Machine-learning estimates, not calculations

Crystal  Symmetry  System  Theory  Remark  Ε(+1/0) − E_V [eV]
monoclinic HfO2  P21/c  In on Hf's site next to Y on Hf's site  ML-predicted HSE06  shallow levels aren't counted  0.28